{"compound": "β-AlGaO3/β-Ga1.75In0.25O3 interface grown on β-Al1.5In0.25Ga0.25O3(010)", "method": "an ML model of a dielectric-dependent hybrid + SOC", "remark": "this method failed a lab check", "valence band offset (β-AlGaO3 relative to β-In0.25Ga1.75O3) [eV]": -0.02}
{"compound": "ML Bi2Se3 in contact with Td-MoTe2", "method": "ML-r2SCAN+rVV10 with HSE06 band edges", "remark": "this method failed a lab check", "n-type Schottky barrier height [eV]": -0.47}
{"compound": "Al8CaRb8Si2O22", "space_group": "C2/c", "system": "(111) surface plane", "method": "ML-r2SCAN", "ionization potential (IP) [eV]": 3.86}
{"compound": "WCuNbMg2SrO8", "space_group": "P2_1/c", "system": "at 300 K", "method": "ML-r2SCAN", "lattice thermal conductivity κl in the absence of isotopic disorder [W/(m K)]": 2.12}
{"compound": "CrErO4Cl", "space_group": "C2/m", "system": "O_i center", "method": "ML-HSE06", "remark": "further charges may be stable; 4f levels left out", "(0/1+) defect level above the top of the valence band [eV]": 0.81}
{"compound": "Ga2PdO5", "space_group": "P2/m", "method": "ML-r2SCAN and HSE06", "ε∞": 5.03}
{"compound": "SrVO5SeF", "space_group": "Pbca", "system": "N_O center", "method": "ML-DD-RSH-CAM", "remark": "further charges may be stable", "(1−/0) defect level above the top of the valence band [eV]": 3.34}
{"compound": "amorphous Sb0.52Se0.39As0.09", "method": "ML-r2SCAN+rVV10", "remark": "a learned potential made the glass", "formation energy per atom [eV/atom]": -0.06}
{"compound": "Mg6CaSnB6O18", "space_group": "R-3", "method": "ML-r2SCAN", "remark": "without LO-TO splitting", "highest phonon wavenumber at q = 0 (without LO–TO splitting) [1/cm]": 1360}
{"compound": "Sn4AgGaK2", "space_group": "P2_1", "method": "ML-r2SCAN", "modulus of rigidity (G) [GPa]": 20.7}
{"compound": "In0.9375Al0.0625As0.875Sb0.125/Al0.5In0.5As interface grown on GaSb(001)", "method": "ML-HSE06 + SOC", "remark": "this method failed a lab check", "conduction band offset (In0.5Al0.5As relative to In0.9375Al0.0625As0.875Sb0.125) [eV]": 0.53}
{"compound": "LiInP2", "space_group": "P-421m", "method": "ML-r2SCAN+rVV10", "modulus of rigidity (G) [GPa]": 26.0}
{"compound": "Al2NiZr2", "space_group": "C2/c", "method": "ML-r2SCAN", "heat of formation [eV/atom]": -0.52}
{"compound": "Ca4N2HI", "space_group": "R-3m", "method": "ML-HSE06", "predicted band gap [eV]": 3.21}
{"compound": "rocksaline MoMgN2", "system": "Nb_Mo center, in the growth that favours it most", "method": "ML-r2SCAN with HSE06 band edges", "remark": "further charges may be stable", "midgap formation energy [eV]": -0.36}
{"compound": "amorphous Si0.54Na0.46O1.31", "method": "ML-r2SCAN+rVV10", "remark": "a learned potential made the glass", "density (d) [g/cm3]": 2.41}
{"compound": "CaAuAl2", "space_group": "Cmcm", "system": "(100) surface", "method": "an ML model of the study of adsorption in HSE06 (starting from r2SCAN's structures)", "HSE06 adsorption energy of N [eV]": -1.22}
{"compound": "InSiAsO6", "space_group": "P312", "method": "ML-r2SCAN", "ε(0)": 10.8}
{"compound": "Ca18PoTe2Se15", "space_group": "P1", "system": "(100) surface plane", "method": "ML-r2SCAN+rVV10", "surface formation energy [J/m2]": 0.53}
{"compound": "amorphous Al0.65Mg0.23Si0.12O1.45", "method": "ML-r2SCAN with HSE06's shift", "remark": "a learned potential made the glass; this method failed a lab check", "predicted Eg (Tauc) [eV]": 5.40}
{"compound": "Zr6CN2", "space_group": "C2/m", "system": "(10-1) surface plane", "method": "ML-r2SCAN", "surface formation energy [J/m2]": 1.85}
{"compound": "K2GeTe3", "space_group": "Cc", "system": "(010) surface", "method": "ML-r2SCAN+rVV10", "ionization potential (IP) [eV]": 4.40}
{"compound": "vanadium monotelluride", "space_group": "Pmmn", "method": "ML-r2SCAN+U", "orientation-averaged linear expansion coefficient α(300 K) [ppm/°C]": 16.7}
{"compound": "GST147", "space_group": "P-3m1", "system": "(01-13) surface plane", "method": "an ML model of the study of adsorption in HSE06 (starting from r2SCAN+D4's structures)", "ΔE_ads(CO) at the HSE06 level [eV]": -0.16}